These calculated values have been blurred a little, so none is exact

HfZrO4 [Pc], Al on Hf's site next to Ga on Hf's site, an ordered alloy
functional: approximate HSE06
binding energy (positive if they attract) (Al_Hf(-1) + Ga_Hf(-1) → Al_Hf–Ga_Hf(-2)): 0.43 eV

alpha-Al2O3 [R-3c], Ge on Al's site next to Zn on Al's site
functional: approximate HSE06
binding energy (positive if they attract) (Ge_Al(+1) + Zn_Al(-1) → Ge_Al–Zn_Al(0)): 0.72 eV

monoclinic HfO$_2$ [P2$_1$/c], magnesium dopant on a hafnium site (Mg$_\text{Hf}$)
functional: approximate HSE06
remark: the host may rearrange around Mg_Hf(+2); the host may rearrange around Mg_Hf(+1)
transition level above valence band (+2/+1): 0.08 eV

zircon-type HfO$_4$Si [I4$_1$/amd], carbon diffusing interstitially, q = -2
functional: approximate HSE06
migration barrier (along [1 0 0]): 0.95 eV

3C-CSi [F$\bar{4}$3m], silicon-vacancy-assisted migration of silicon-site tellurium, q = 0
functional: approximate HSE06
remark: r2SCAN's barrier changed by +0.47 eV from the smaller supercell to the larger, so it may not be converged in the cell's size; The program warned of excitonic_instability at the lowest form or on the highest hop, so an electronic state may not be the lowest; At the highest saddle the closed shell isn't the lowest electronic state
migration barrier (in all three dimensions): 5.68 eV

β-Ga$_2$O$_3$, oxygen vacancy next to a carbon dopant on an oxygen site (V$_\text{O}$–C$_\text{O}$)
functional: approximate HSE06
remark: C_O–v_O(+6) may not be converged; the host may rearrange around C_O–v_O(+6)
binding energy (positive if they attract) (C_O(+4) + v_O(+2) → C_O–v_O(+6)): -1.97 eV

molybdenite (MoS$_2$) [P6$_3$/mmc], sulfur vacancy next to a rhenium dopant on a molybdenum site (V$_\text{S}$–Re$_\text{Mo}$)
functional: approximate HSE06
remark: the donor level of Re_Mo is probably too deep
binding energy (positive if they attract) (Fermi level at the valence band's top): 0.38 eV

monoclinic O$_2$Zr, nitrogen dopant on an oxygen site next to a carbon dopant on an oxygen site (N$_\text{O}$–C$_\text{O}$)
functional: approximate HSE06
remark: a level of C_O–N_O may be missing
binding energy (positive if they attract) (C_O(+2) + N_O(-1) → C_O–N_O(+1)): 2.5 eV

N$_2$OSi$_2$ [Cmc2$_1$], interstitial hydrogen atom next to a nitrogen-on-oxygen antisite defect (H$_\text{i}$–N$_\text{O}$)
functional: approximate HSE06
binding energy (positive if they attract) (N_O(0) + H_i(+1) → N_O–H_i(+1)): 0.87 eV

alpha-quartz O$_2$Si [P3$_2$21], sulfur dopant on an oxygen site next to a nitrogen dopant on an oxygen site (S$_\text{O}$–N$_\text{O}$)
functional: approximate HSE06
binding energy (positive if they attract) (N_O(0) + S_O(+1) → N_O–S_O(+1)): 2.21 eV

wurtzite OZn [P6$_3$mc], interstitial lithium atom next to a nitrogen dopant on an oxygen site (Li$_\text{i}$–N$_\text{O}$)
functional: approximate HSE06
binding energy (positive if they attract) (N_O(-1) + Li_i(+1) → N_O–Li_i(0)): 0.39 eV

zinc blende BN [F$\bar{4}$3m], magnesium diffusing interstitially, q = +2
functional: approximate r2SCAN
migration barrier (in all three dimensions): 1.18 eV

2H-AlN, zinc dopant on an aluminum site next to a sulfur dopant on a nitrogen site (Zn$_\text{Al}$–S$_\text{N}$)
functional: approximate HSE06
binding energy (positive if they attract) (Fermi level at mid-gap): 1 eV

diamond cubic Si [Fd$\bar{3}$m], single vacancy next to bismuth at a substitutional site (V$_\text{Si}$–Bi$_\text{Si}$)
functional: approximate HSE06
binding energy (positive if they attract) (Bi_Si(+1) + v_Si(-1) → Bi_Si–v_Si(0)): 1.79 eV

wurtzite GaN [P6$_3$mc], interstitial lithium atom next to an indium dopant on a gallium site (Li$_\text{i}$–In$_\text{Ga}$)
functional: approximate HSE06
binding energy (positive if they attract) (In_Ga(0) + Li_i(+1) → In_Ga–Li_i(+1)): 0.21 eV

GaInO$_4$Zn [P2/m], zinc vacancy next to a hafnium dopant on an indium site (V$_\text{Zn}$–Hf$_\text{In}$), ordered alloy
functional: approximate HSE06
remark: the host may rearrange around Hf_In–v_Zn(+1)
transition level above valence band (+1/-1): 1.09 eV